These notes report only estimates from a machine-learned model of what the named methods would give, not calculations or measurements. Some random noise has been added.

We report the ML-estimated HSE06 defect-defect binding energy for a complex of interstitial Cr and substitutional Fe on the Si site at nearest-neighbour separation in α-quartz SiO2 (remark: all defects neutral) as 6.9 eV.
Method: ML-estimated HSE06; property: pair stabilization energy (energy saved by combining two neutral defects into a neutral complex); structure: the Cr interstitial paired with the F-on-As substitution at nearest-neighbour distance in AlAs (F-43m); value: 1.6 eV.
For Li substituting for W adjacent to Al at an interstitial site in bulk 2H-WSe2, ML-estimated HSE06 gives the binding energy (neutral pair relative to its separate neutral parts, positive if bound) as 3.6 eV.
Using ML-estimated HSE06, we find that the pairwise binding energy for substitutional As on the P site adjacent to an extra Au atom between lattice sites in GaP (F-43m) (remark: all defects neutral) is about 0.0 eV.
Checked the ML-estimated HSE06 neutral-state binding energy for S at a site normally held by N and Nb substituting for B on neighbouring sites in bulk hexagonal BN and got about 2.1 eV.
For a system consisting of W occupying one Si site immediately neighbouring N substituting for C in 3C-SiC, the ML-estimated HSE06 neutral-pair binding energy (positive when the pair is more stable than its separate neutral parts) is about 2.17 eV.
According to ML-estimated HSE06, the defect-pair binding energy for cuprite Cu2O with a single O vacancy sitting right next to the B_Cu substitutional defect (remark: all defects neutral) equals about 1.0 eV.
For the pairing energy (isolated neutral defects minus neutral pair, positive if bound) of the nearest-neighbour pair of one vanadium atom in place of a host Si atom and one Zr atom in place of a host Si atom in SiC (P63mc), ML-estimated HSE06 yields about 0.6 eV.
In this work, the neutral complex binding energy for one Ru atom adsorbed on the sheet and substitutional C on the W site in adjacent positions in the monolayer WSe2 lattice at the ML-estimated HSE06 level is 5.15 eV.
Our ML-estimated HSE06 estimate of the defect-defect binding energy for the As_Se substitutional defect adjacent to a single Zr atom replacing Mo in monolayer MoSe2 (remark: all defects neutral) is about 0.83 eV.
Within the ML-estimated HSE06 approximation, the neutral binding energy (referenced to the two isolated neutral defects, positive if pairing is favoured) for H occupying one O site and Fe on the Al sublattice side by side in Al2O3 (R-3c) takes the value about 1.4 eV.
